A machine-learned model estimated all of the following values to approximate the stated functional; they are not calculations or measurements. Some random noise has been added.

When the bismuth–oxygen complex (Bi_As–O_i) in CuAu-I ordered InGaAs2 (ordered alloy phase) is treated with ML-predicted DFT-HSE06, the binding energy (positive if they attract) (between neutral defects) is 0.1 eV.
Checked the ML-predicted r2SCAN+rVV10 relaxed work of separation (cost per unit area of detaching the film, with the impurity on the more favourable face) for the Mo(110)/quartz-structured SiO$_2$(0001) interface after the addition of titanium at an areal density of 3.6 nm^-2 (remark: this method failed a lab check: a work of adhesion's change between two substrates) and got about 0.7 J/m².
This section concerns a single sodium interstitial located at the Si(100)/a-Ta$_{0.6}$Si$_{0.4}$O$_{2.3}$ boundary (remark: an idealized interface; a learned potential made the glass), whose segregation energy in ML-predicted DFT-r2SCAN is -2.8 eV.
Our ML-predicted DFT-HSE06 estimate of the binding energy for neutral defects (positive means attraction) for vanadium on Ge's site next to interstitial Pd in zinc-blende SiGe (F-43m, an ordered alloy) is about 1.0 eV.
The entry for the Alᵢ–Coᵢ center in theta-Al₂O₃ records the ML-predicted DFT-HSE06 pair binding energy (neutral defects, energy cost of separating the pair) as about 1.9 eV.
With ML-predicted DFT-HSE06, the binding energy Eb (energy released on pairing) for neutral defects for Nb_{i}–Pt_{i} in α-germanium is about 1.1 eV.
ML-predicted DFT-HSE06 puts the complex binding energy (neutral defects, energy cost of separating the pair) for interstitial Na next to interstitial Ti in diamond-cubic Ge (Fd-3m) at 1.3 eV.
For a system consisting of an interface holding 4.9e14 atoms/cm² of nitrogen between Pd(111) and MoO$_2$(100) (remark: this method has passed no lab check, and failed one on pairs that react), the ML-predicted r2SCAN+rVV10 impurity-modified work of separation is about 1.4 J/m².
Method: ML-predicted DFT-HSE06; property: association energy (neutral pair from neutral constituents, positive if bound); structure: an antimony dopant on an oxygen site neighboring a ruthenium interstitial in fluorite CeO2; value: 1.4 eV.
Here the work of separation (relaxed separated slabs minus the joined interface, per unit area, with the impurity on its preferred side) for the Pt(111)-on-tetragonal zirconia-structured ZrO$_2$(001) interface carrying an amount of sulfur equivalent to 2/3 ML (remark: this method failed a lab check: a work of adhesion's change between two substrates) is given by ML-predicted r2SCAN+rVV10 as about 0.3 J/m².
Note that the ML-predicted DFT-r2SCAN minimum segregation energy (interface minus semiconductor interior, at the most favourable site) for interstitial palladium located at the Ge(110)/ErSi boundary (remark: an idealized interface) is -1.9 eV.
Q: What is the ML-predicted r2SCAN+rVV10 separation energy per unit area (after relaxation, impurity kept on the side that minimizes the energy) for the Pt(111)/RuO$_2$(110) stack with chromium at a dose of 6.4e14 cm^-2 between the layers (remark: this method has passed no lab check, and failed one on pairs that react)? A: 2.3 J/m².
Here the binding energy (positive if they attract) (between neutral defects) for Be on Si's site next to Ni on Ge's site in zinc-blende SiGe (F-43m, an ordered alloy) is given by ML-predicted DFT-HSE06 as -0.12 eV.
Method: ML-predicted r2SCAN+rVV10; property: work of adhesion (energy per area to part the interface into relaxed surfaces, leaving the impurity where the energy is lower); structure: Pt(111) in contact with Ta$_3$N$_5$(110) across an interface containing 1.2e15 hydrogen atoms per square centimetre (remark: this method failed its lab check); value: 0.9 J/m².
Property: best-site segregation energy (interface minus semiconductor interior); system: an interstitial zirconium atom at the boundary between SiGe$_3$(001) and a film of a-Hf$_{0.7}$Ga$_{0.3}$O$_{1.85}$ (remark: an idealized interface; a learned potential made the glass); ML-predicted DFT-r2SCAN value: -5.6 eV.
If ML-predicted DFT-HSE06 is used for a nearest-neighbor Va_N–Nᵢ pair in hexagonal BN, the resulting E_bind for neutral pair from neutral constituents (positive = bound) is 10.0 eV.
If ML-predicted DFT-r2SCAN is used for the Al$_3$Sc(111)/B-terminated HfB$_2$(0001) junction incorporating 1.2e15 atoms/cm² of nitrogen (remark: not checked against measurements), the resulting work of separation (relaxed separated slabs minus the joined interface, per unit area, with the impurity on its preferred side) is 1.0 J/m².
